Estimates for ideal, clean interfaces

Fm-3m TiN(100) on I41/amd BaCu2O2(001) | ML-estimated r2SCAN+rVV10 (remark: this method failed a lab check: work of separation) | ideal work of separation: 1.34 J/m^2
Pm-3m Ba3SnO(110) on Pm-3m SrHg(110) | ML-estimated r2SCAN+rVV10 | ideal work of separation: 0.79 J/m^2
Pm-3m SrHg(100) on Pm-3m BaSnO3(100) | ML-estimated r2SCAN+rVV10 (remark: this method failed a lab check: work of separation) | ideal work of separation: 3.24 J/m^2
Tl(10-11) (P6<sub>3</sub>/mmc)/LaSb(100) (Fm-3m) junction | ML-estimated r2SCAN+rVV10 | ideal work of separation: 0.85 J/m^2
Ta<sub>4</sub>AlC<sub>3</sub>(0001) (P6<sub>3</sub>/mmc)/CaMg<sub>2</sub>Sb<sub>2</sub>(10-11) (P-3m1) junction | ML-estimated r2SCAN+rVV10 (remark: this method failed a lab check: work of separation) | ideal work of separation: 1.83 J/m^2
CoPt(101) (P4/mmm)/CdGeAs<sub>2</sub>(110) (I-42d) junction | ML-estimated r2SCAN+rVV10 (remark: this method failed a lab check: work of separation) | ideal work of separation: 2.11 J/m^2
La<sub>2</sub>Zr<sub>2</sub>O<sub>7</sub>(110) (Fd-3m)/RbSmO<sub>2</sub>(10-14) (R-3m) junction | ML-estimated r2SCAN+rVV10 | ideal work of separation: 0.79 J/m^2
MoO<sub>2</sub>(001) (P4<sub>2</sub>/mnm)/YCu<sub>5</sub>(10-10) (P6/mmm) junction | ML-estimated r2SCAN+rVV10 | ideal work of separation: 2.79 J/m^2